non-crystalline Ge29Si6S65 / an ML model of a learned potential / volumetric mass density 2.44 g/cm^3
N4 Sc4 Y1 in I4/m, #87, (100) face / ML-r²SCAN / workfunction 2.55 eV
F6 Ga1 Nb1 Se1 in I213, #199 / ML-r2SCAN+rVV10 / shear modulus of elasticity 14.8 GPa
ordered Mg0.75Cd0.25Te in P-4m2, #115, point defect Y_{Mg}, growth conditions giving the lowest defect formation energy / ML-r2SCAN+rVV10 with HSE06 band edges (remark: further charges may be stable) / midgap formation energy 0.88 eV
Li1 S8 Ti4 in F-43m, #216 / ML-r²SCAN / unscreened plasma frequency 1.73 eV
Cu6SnWSe8 in F-43m, Sb on Sn's site / ML-HSE (remark: further charges may be stable) / donor level (+1/0) above E_v 0.79 eV
Cr(110) on YB-ended YB2(11−21) (aluminium diboride structure) / ML-r2SCAN+rVV10 (remark: this method failed a lab check) / work of separation W_sep 3.44 J/m²
non-crystalline Si8P38Te17Se37 / ML-r2SCAN+D3 (remark: a learned potential made the glass) / E_form -0.07 eV per atom
As4 Be2 Ge1 Si1 in I-4, #82, (100) face / ML-RPBE / *OH adsorption energy ΔE from RPBE -1.01 eV
La2 Ni3 Ru1 Sb4 in P-4m2, #115 / ML-r²SCAN / unscreened plasma frequency 3.11 eV
Cs1 Li4 Pu1 Te9 Th1 Y2 in C2/m, #12 / ML-r2SCAN+rVV10 / CBM effective mass 10.0 m0
1T-TaS2–1L-ZrSe3 interface / ML-r2SCAN+rVV10 with HSE06 band edges (remark: this method failed a lab check) / E_c − E_F at the interface 0.64 eV
Ga1 In1 S3 Te1 Zn1 in P1, #1 / ML-r²SCAN (remark: without LO-TO splitting) / ω_max(Γ) 336 cm⁻¹
Cu(110)–1L-WSe2 interface / ML-r2SCAN+rVV10 with HSE06 band edges (remark: this method failed a lab check) / E_c − E_F at the interface 0.63 eV
non-crystalline 83TeO2·13.5Al2O3·3.5La2O3 / ML-r²SCAN (remark: a learned potential made the glass) / static k value 16.5
Hf in P63/mmc, #194, isolated Fe solute atom / ML-r²SCAN / heat of solution with respect to the pure elemental solute 1.12 eV
Y3Ni3Ga8 in Cm / ML-r²SCAN / unscreened plasma frequency 3.23 eV
non-crystalline La0.38Si0.33Sr0.29O1.05N0.314 / ML-r²SCAN (remark: a learned potential made the glass) / E_form -2.84 eV per atom
Au1 Mg1 Pd1 in Cm, #8 / ML-GGA-PBEsol / bulk modulus B 131 GPa
Ga1 La1 Y1 in Pnma, #62 / ML-r²SCAN / E_form -0.51 eV per atom
Ga2O3(0001) (corundum type) covered by Cu(111) / ML-r2SCAN+rVV10 with HSE06 band edges / E_c − E_F at the interface 1.96 eV
interface of β-AlxIn1−xGaO3 (x = 0.75) with β-AlxIn1−xGaO3 (x = 0.5), (010) orientation, at the in-plane lattice constant of β-Al0.5Ga1.5O3 / an ML model of a dielectric-dependent hybrid with spin–orbit coupling (remark: this method failed a lab check) / valence band offset of β-Al0.75In0.25GaO3 with respect to β-Al0.5In0.5GaO3 -0.21 eV
Tl(0001) on CaO(001) (rock salt structure) / ML-r2SCAN+rVV10 with HSE06 band edges / E_c − E_F at the interface 2.72 eV
non-crystalline 31.9Y2O3·61.1SiO2·6.9Al2O3 / ML-HSE (remark: a learned potential made the glass) / predicted E_gap (incl. tail states) 5.66 eV
Sr3Al2I2 in Immm, (013) surface / ML-r²SCAN / workfunction 2.69 eV
LaLuBeO4 in Pnna, at 300 K / ML-r²SCAN / phonon thermal conductivity of the isotopically pure crystal 3.2 W/mK
Ag9 Cs4 Cu3 Se12 Si2 in Cmc21, #36 / ML-r²SCAN / E_form -0.57 eV per atom
a-In0.8Ti0.2O1.6/1L-MoS2 heterojunction / ML-r2SCAN with hybrid band edges (remark: a learned potential made the glass; this method failed a lab check) / conduction band offset (barrier for electrons) -0.26 eV
F8 Na6 Zn1 in P4/m, #83 / ML-r²SCAN / CBM effective mass 0.59 m0
In6 Ir1 Sr2 in P-43m, #215 / ML-r²SCAN / predicted E_g 0.00 eV
HfRhPIn in F-43m / ML-r²SCAN / shear modulus of elasticity 30.1 GPa
NbN/AlGaSb2(001) metal-semiconductor junction / ML-r²SCAN / interfacial energy 0.27 J/m²